Neural-network predictions for materials that may not exist (not simulated directly).

Ba2HfSi8O20 in I422, (001) surface
functional: ML-r²SCAN
VBM depth below vacuum: 4.5 eV

Ba0.5Pb0.5TiO3/YInO3 on PrScO3(001)
functional: an ML model of a dielectric-dependent hybrid + SOC
remark: this method failed a lab check
electron barrier from Ba₀.₅Pb₀.₅TiO₃ into YInO₃: 1.5 eV

tetragonal Ba₂SrRuH₆O in P4/mbm, (001) slab
functional: ML-r²SCAN+rVV10
VBM depth below vacuum: 3.1 eV

La8Mo6Se9S9 in P-1
functional: ML-GGA-PBEsol
bulk modulus B_0: 79 GPa

tetragonal Hf₄PdAs in P4/mcc
functional: ML-r²SCAN
ħω_p: 2.9 eV

trigonal K₄CaLaSbS₂Se in P3m1
functional: ML-r²SCAN+rVV10
ΔH_f: -1.6 eV atom⁻¹

SrZr₀.₂₅Sn₀.₇₅O₃–Ca₀.₅Pb₀.₅SnO₃ heterointerface, (001) orientation, at the in-plane lattice constant of SrZr₀.₅Sn₀.₅O₃
functional: an ML model of a dielectric-dependent hybrid + SOC
remark: this method failed a lab check
electron barrier from SrZr₀.₂₅Sn₀.₇₅O₃ into Ca₀.₅Pb₀.₅SnO₃: -0.9 eV

LaSi2 on c-BN(001)
functional: ML-r²SCAN with HSE06 band edges
remark: this method failed a lab check
Schottky barrier to the conduction band: 3.3 eV